Machine-learning estimates, not calculations

compound, symmetry, system, theory, remark, result
4H-SiC, -, complex of a Mg_C substitution and interstitial Ni, estimated HSE06, -, stabilization energy of the pair in Mg_C(-2) + Ni_i(0) → Mg_C–Ni_i(-2) 0.79 eV
diamond-cubic Ge, Fd-3m, one Li atom in an interstitial position and one S atom in place of a host Ge atom side by side, estimated HSE06, -, binding energy (positive if they attract) (Fermi level at the conduction band's bottom) 0.65 eV
Si-I, -, interstitial Cl as a nearest neighbour of the Fe_i defect, surrogate HSE06, -, binding energy of the +2 complex 0.01 eV
bulk 2H-WSe2, -, first-neighbour pair formed by a single P atom replacing Se and Ca on the W sublattice, ML-estimated HSE06, -, binding energy with pair and constituents neutral 0.76 eV
HfO2, -, "diffusing Ni interstitials with charge +1, polar orthorhombic", surrogate r2SCAN, -, hopping barrier for long-range diffusion 1.7 eV
CaF2, Fm-3m, "interstitial palladium diffusion, fluorite-type, charge 0", ML-r2SCAN, -, migration barrier 0.87 eV
molybdenite (MoS2), P63/mmc, "nearest-neighbor pair of an extra, interstitial Cl atom and C at a Mo site", estimated HSE06, -, binding energy (positive if they attract) (C_Mo(-1) + Cl_i(+1) → C_Mo–Cl_i(0)) 1.63 eV
θ-Al2O3, -, C on the O sublattice and the O monovacancy side by side, ML-HSE06, -, charge-neutral pair binding energy 1.32 eV
quartz (SiO2), P3221, interstitial H next to interstitial Na, estimated HSE06, -, charge-conserving binding energy for H_i(+1) + Na_i(+1) → H_i–Na_i(+2) -1.13 eV
bixbyite In2O3, -, nearest-neighbour configuration of Br substituting for O and a single Hf atom replacing In, surrogate HSE06, -, binding energy (positive if they attract) (Br_O(+3) + Hf_In(+1) → Br_O–Hf_In(+4)) -1.09 eV
rock-salt MgO, -, Ti on Mg's site next to interstitial Li, estimated HSE06, -, neutral-state association energy 0.47 eV
InP, F-43m, "Au on interstitial sites, q = +1, zinc-blende", estimated HSE06, -, migration energy 0.66 eV
bixbyite Sc2O3, -, complex of sodium replacing a scandium atom and interstitial manganese, ML-HSE06, -, binding energy of the neutral pair 6.19 eV
YOF, -, "Fe_Y bound to a nearest-neighbour Y vacancy, q = -4, rhombohedral", surrogate r2SCAN, -, rate-limiting migration barrier 2.73 eV
TiO2, I41/amd, "interstitially diffusing Sc carrying total charge +3, anatase", ML-r2SCAN, -, migration barrier 1.15 eV
HfZrO4, -, "diffusing Te interstitials in the 0 charge state, ordered ferroelectric", estimated r2SCAN, -, migration barrier 0.94 eV
bulk hexagonal BN, -, I_N-Mg_B complex, ML-estimated HSE06, shallow levels aren't counted, transition level for +2/+1 relative to the VBM 0.65 eV
monoclinic Ga2O3, -, Cl_O-Mo_Ga pair, estimated HSE06, -, binding energy (positive if they attract) (between neutral defects) 0.02 eV
tetragonal SrTiO3, -, nearest-neighbour configuration of the Fe_Ti substitutional defect and the W-on-Sr substitution, surrogate HSE06, -, complex binding energy for total charge +4 0.22 eV
zinc-blende SiGe, F-43m, "single O atom replacing Si and As on the Si sublattice side by side, an ordered alloy", ML-estimated HSE06, -, binding energy (positive if they attract) (between neutral defects) 0.75 eV
"crystalline InGaZnO4, with Ga and Zn ordered in rows", -, +4 state of Pt in interstitial configuration, estimated r2SCAN, -, kinetic barrier to long-range diffusion 1.77 eV
wurtzite GaN, -, nearest-neighbor pair of Fe in place of one Ga atom and As at a Ga site, ML-predicted HSE06, -, charge-neutral pair binding energy 0.44 eV
beta-Si3N4, P63/m, single Hf atom replacing Si paired with Mn at an interstitial site at nearest-neighbour distance, ML-estimated HSE06, -, pair binding energy for a Fermi level at mid-gap 0.56 eV
wurtzite AlN, -, In on Al's site next to interstitial H, surrogate HSE06, -, complex binding energy for total charge +1 0.16 eV